About these data: all values are estimated by a machine-learned model of the named method and are neither calculated nor measured. Some random noise has been added.

Using ML-estimated HSE06, we find that the pair stabilization energy (energy saved by combining two neutral defects into a neutral complex) for a single Li atom replacing Hf adjacent to an extra Sc atom between lattice sites in HfZrO4 is 9.1 eV.
ML-estimated HSE06 | Sr occupying one Si site and the W-on-Ge substitution in adjacent positions in the SiGe (F-43m) lattice | neutral binding energy (referenced to the two isolated neutral defects, positive if pairing is favoured) | about 1.9 eV
The ML-estimated r2SCAN value of the segregation energy (final minus initial energy as the dopant leaves the semiconductor interior for the best interface site) for a single Al interstitial located at the Si(001)/Ti2Ga3 boundary (remark: an idealized interface) is -2.32 eV.
In this work, the segregation energy (minimum dopant energy over interface sites minus its energy within the semiconductor) for a single S interstitial where TiN meets Ge(001) (remark: an idealized interface) at the ML-estimated r2SCAN level is about -4.5 eV.
Estimated interfacial segregation energy for the Ru interstitial at the interface that Ge(001) forms with RhGe (remark: an idealized interface) (ML-estimated r2SCAN): -2.93 eV.
ML-estimated HSE06 pair binding energy (neutral charge states, negative if unbound) for a defect pair in Ge with an interstitial Nb atom next to a single Al atom replacing Ge: about 1.6 eV.
Result for the Mo_i defect added to a monovacancy with three N substituted in its first shell in germanium, ML-estimated HSE06 level, trapping energy (energy released when the neutral cluster binds one more neutral interstitial): about 3.17 eV.
Density functional theory with ML-estimated HSE06 puts the total association energy (energy released when the vacancy and all dopants come together, all species neutral) for a single Ga2S2V defect in silicon at 7.81 eV.
Q: What is the ML-estimated HSE06 association energy (energy released on pairing, with all species neutral) for an extra Nb atom between lattice sites and the Bi_Si substitutional defect side by side in SiGe (F-43m)? A: -0.2 eV.
With the ML-estimated r2SCAN+rVV10 functional, the work of separation for Ta2C(01-11) (anti-CdI2 structure) covered first with 1.0e15 B atoms per square centimetre and then with Nb(110) (remark: this method has passed no lab check, and failed one on pairs that react) works out to 5.0 J/m².
Modelling an interstitial Ag atom with one As atom in place of a host Sb atom as its nearest neighbour in zinc-blende GaSb (remark: all defects neutral) with ML-estimated HSE06, one finds that the binding energy is 0.05 eV.
The ML-estimated r2SCAN result for the best-site segregation energy (interface minus semiconductor interior) of a single B interstitial at an interface site in the LaPd3/SiGe(001) stack (remark: an idealized interface) is about -2.89 eV.
The table lists the ML-estimated HSE06 neutral-state binding energy for vanadium substituting for Ge and one P atom in place of a host Si atom side by side in SiGe, ordered as zinc blende (the real alloy is random) as 0.9 eV.
With ML-estimated HSE06, the defect-pair binding energy for the V_Ti defect and P substituting for O side by side in anatase TiO2 (remark: all defects neutral) is about 6.4 eV.
